Estimated by a model fitted to DFT

rhombohedral YOF, Pt_i diffusion, q=+2 | estimated r²SCAN | migration barrier 2.04 eV
diamond-cubic C, Ni_i diffusion, q=+1 | ML-estimated HSE06 | migration barrier 0.48 eV
Cu2O in Pn-3m, Si migration by the interstitial mechanism, cuprite, charge +4 | estimated r²SCAN | migration barrier 1.09 eV
zincblende ZnTe, W_i diffusion, q=+6 | ML-estimated r²SCAN | migration barrier 1.91 eV